Machine-learning estimates (not simulated directly).

formula, space group, system, theory, remark, transition level ε(+1/0) measured from the VBM [eV]
orthorhombic Mg2GaSbN4, "Pmn21, orthorhombic", Sb-site W, ML-r2SCAN with HSE06 band edges, further charges may be stable, 2.60
GaF3, Cmcm, Ge on Ga's site, ML-r2SCAN with HSE06 band edges, further charges may be stable, 6.29
In3GaO6, Ia-3, Si on Ga's site, ML-r2SCAN with HSE06 band edges, further charges may be stable, 2.73
rhombohedral Zn2SeS, "R3m, rhombohedral", native Se interstitial, ML-HSE06, further charges may be stable, 0.43
orthorhombic Te2MoO7, "Pmn21, orthorhombic", Te-site Nb, ML-DD-RSH-CAM, further charges may be stable, 3.36
tetragonal SrCu2O2, "I41/amd, tetragonal", missing O atom, ML-HSE06, further charges may be stable, 0.80
orthorhombic Cu2CdSnSe2S2, "Fmm2, orthorhombic", Cu-site Mg, ML-HSE06, further charges may be stable, 0.85
tetragonal Li2VSiO5, "P4/nmm, tetragonal", Li-site Zr, ML-r2SCAN with HSE06 band edges, further charges may be stable, 2.84
trigonal BaGaSnH, "P3m1, trigonal", Ga-site Si, ML-DD-RSH-CAM, further charges may be stable, 0.80
monoclinic Ca4SiN4, "P21/c, monoclinic", N-site Sb, ML-HSE06, further charges may be stable, 0.88
orthorhombic CuAl3O5, "Pmn21, orthorhombic", O-site N, ML-HSE06, further charges may be stable, 0.01
tetragonal BaLa2ZnS5, "I4/mcm, tetragonal", S-site F, ML-r2SCAN with HSE06 band edges, further charges may be stable, 2.32
RaB2O4, C2/m, Ra on B's site, ML-r2SCAN with HSE06 band edges, further charges may be stable, 1.31
rhombohedral MgTiO3, "R-3, rhombohedral", Mg-site Mn, ML-r2SCAN with HSE06 band edges, further charges may be stable, 3.00
Na3Ca2PaS6, P212121, Cl on S's site, ML-DD-RSH-CAM, further charges may be stable, 2.88
MgHgSn2As4, I-4, Sc on Hg's site, ML-DD-RSH-CAM, further charges may be stable, 0.46